{"formula": "hexagonal lithium manganese borate", "xc": "ML-r²SCAN+U", "remark": "without LO-TO splitting", "top optical phonon [cm⁻¹]": 1301}
{"formula": "Ta16Cu6Sb2Te3As3Se8", "sg": "I4mm", "xc": "ML-r2SCAN", "remark": "without LO-TO splitting", "top optical phonon [cm⁻¹]": 281}
{"formula": "Dy6MoO12", "sg": "R-3", "xc": "ML-r2SCAN", "remark": "without LO-TO splitting", "top optical phonon [cm⁻¹]": 774}
{"formula": "calcium molybdate (CaMoO4)", "sg": "P-1", "xc": "ML-r2SCAN", "remark": "without LO-TO splitting", "top optical phonon [cm⁻¹]": 951}
{"formula": "MgRh2", "sg": "Fd-3m", "xc": "ML-r2SCAN", "remark": "without LO-TO splitting", "top optical phonon [cm⁻¹]": 299}
{"formula": "BaSrSiO4", "sg": "Cm", "xc": "ML-r2SCAN", "remark": "without LO-TO splitting", "top optical phonon [cm⁻¹]": 932}
{"formula": "Mg5O7F", "sg": "R3m", "xc": "ML-r²SCAN+U", "remark": "without LO-TO splitting", "top optical phonon [cm⁻¹]": 985}
{"formula": "LuY2O4Br", "sg": "Cm", "xc": "ML-r2SCAN", "remark": "without LO-TO splitting", "top optical phonon [cm⁻¹]": 589}
{"formula": "Na6SeS5", "sg": "P321", "xc": "ML-r²SCAN+rVV10", "remark": "without LO-TO splitting", "top optical phonon [cm⁻¹]": 373}
{"formula": "Hf5Cu3Sn5Pd2Ru3Au2", "sg": "F-43m", "xc": "ML-r2SCAN", "remark": "without LO-TO splitting", "top optical phonon [cm⁻¹]": 213}
{"formula": "Sr2LaO3", "sg": "P63/mmc", "xc": "ML-r2SCAN", "remark": "without LO-TO splitting", "top optical phonon [cm⁻¹]": 435}
{"formula": "Mn2VO5", "sg": "C2/c", "xc": "ML-r2SCAN", "remark": "without LO-TO splitting", "top optical phonon [cm⁻¹]": 860}
{"formula": "Fe2OF4", "sg": "Amm2", "xc": "ML-r²SCAN+U", "remark": "without LO-TO splitting", "top optical phonon [cm⁻¹]": 740}
{"formula": "Zr3SnSe8", "sg": "I-42m", "xc": "ML-r2SCAN", "remark": "without LO-TO splitting", "top optical phonon [cm⁻¹]": 256}
{"formula": "GdBiCuO4", "sg": "I4mm", "xc": "ML-r²SCAN+U", "remark": "without LO-TO splitting", "top optical phonon [cm⁻¹]": 581}
{"formula": "Li2CoInO4", "sg": "Pna21", "xc": "ML-r²SCAN+U", "remark": "without LO-TO splitting", "top optical phonon [cm⁻¹]": 684}
{"formula": "Sr2InAlO5", "sg": "Cmc21", "xc": "ML-r2SCAN", "remark": "without LO-TO splitting", "top optical phonon [cm⁻¹]": 773}
{"formula": "KCuGaF6", "sg": "P21/c", "xc": "ML-r2SCAN", "remark": "without LO-TO splitting", "top optical phonon [cm⁻¹]": 595}
{"formula": "Gd2HgO4", "sg": "C2/m", "xc": "ML-r²SCAN+U", "remark": "without LO-TO splitting", "top optical phonon [cm⁻¹]": 667}
{"formula": "BaCaTeS", "sg": "R3m", "xc": "ML-r²SCAN+rVV10", "remark": "without LO-TO splitting", "top optical phonon [cm⁻¹]": 229}
{"formula": "C2H5CdN3O5S", "sg": "P-1", "xc": "ML-r²SCAN+rVV10", "remark": "without LO-TO splitting", "top optical phonon [cm⁻¹]": 3590}
{"formula": "Cs2AgAuBr6", "sg": "P-4", "xc": "ML-r²SCAN+rVV10", "remark": "without LO-TO splitting", "top optical phonon [cm⁻¹]": 221}
{"formula": "Ho3O4I", "sg": "Cmcm", "xc": "ML-r²SCAN+U", "remark": "without LO-TO splitting", "top optical phonon [cm⁻¹]": 625}
{"formula": "TiTl2Pt2F10", "sg": "C2", "xc": "ML-r²SCAN+rVV10", "remark": "without LO-TO splitting", "top optical phonon [cm⁻¹]": 647}